These calculated values have been blurred a little, so none is exact.

The table lists the approximate r2SCAN+rVV10 with HSE06 band edges Schottky barrier height for electrons for Al(111)/TiO₂(101) (anatase structure) as about 0.03 eV.
The approximate r2SCAN (Ansatz, unrelaxed, spin orbit: False) result for the bulk-to-site segregation energy of the In-on-Ge defect in atomic layer 2 (site 3, next to 2 Ge and 2 Si atoms) of the Si₀.₅Ge₀.₅/amorphous Ti₀.₅₀(Si,Ge)0.50 junction, sample 5 is -0.7 eV.
With approximate HSE06 (Ansatz, on a learned potential's structure, coarse mesh), the segregation energy per defect for a Σ9(221) GB in iridium containing a monovacancy at the large-volume site is about -1.60 eV.
If approximate HSE06 (Ansatz, on a learned potential's structure, coarse mesh) is used for a (101̄2) grain boundary in Ru with interstitial S at site 2, the resulting segregation energy per defect is -1.55 eV.
If you need the work of adhesion W_adh for rigid separation for the TaSe₂/BiOBr monolayer junction, approximate r2SCAN+rVV10 gives about 0.0 J m⁻².
Note that the approximate HSE06 (VASP, unrelaxed, k points: 2, spin orbit: False) bulk-to-site segregation energy for Sb substituting for Si on the film side of the interface between Si and amorphous Ti₀.₅₀Si₀.₅₀ (sample 4, site 1, coordinated by 1 Ti and 3 Si) is -0.89 eV.
Within the approximate r2SCAN meta-GGA approximation, the lowest total energy found for defects 3.86 Å apart minus that of the nearest pair in the +3 charge state for Hf on Al's site next to a vacancy of O in α-Al2O3 (R-3c) takes the value about -0.3 eV.
For F_i at the Si₀.₇₅Ge₀.₂₅/Si(110) heterointerface (1.19×10¹⁴ atoms/cm²) (remark: the alloy is an ordered stand-in), the E(interstitial in Si₀.₇₅Ge₀.₂₅ bulk) − E(main interface site) expected from approximate HSE06 hybrid DFT is about 0.0 eV.
According to approximate HSE06 hybrid DFT, the charge-state transition level (5−/4−) under the CBM for La on Hf's site next to Ta on Hf's site in HfO2 (Pca21) (remark: some electrons of La_Hf–Ta_Hf(-4) may be the host's own; La_Hf–Ta_Hf(-4) may not be converged; some electrons of La_Hf–Ta_Hf(-5) may be the host's own; La_Hf–Ta_Hf(-5) may not be converged) equals 0.9 eV.
We consider a Si₀.₅₉₃₇₅Ge₀.₄₀₆₂₅/Si₀.₃₇₅Ge₀.₆₂₅ heterostructure on a (001) Si substrate, for which the approximate HSE06+SOC valence band lineup (Si₀.₅₉₃₇₅Ge₀.₄₀₆₂₅ measured from Si₀.₃₇₅Ge₀.₆₂₅) is -0.3 eV.
For Sr on Zr's site next to Y on Zr's site in monoclinic ZrO2 (P21/c) (remark: the host may rearrange around Sr_Zr–Y_Zr(0); the host may rearrange around Sr_Zr–Y_Zr(-1)), approximate r2SCAN meta-GGA gives the acceptor ionization energy (−/0) as about 0.11 eV.
Going by approximate HSE06 hybrid DFT, the metastable charge-state transition level (3−/2−) referenced to the VBM for the V_Ga–N_O pair in InGaZnO₄ (IGZO) (P2/m, no. 10, chemically ordered alloy) should be 2.64 eV.
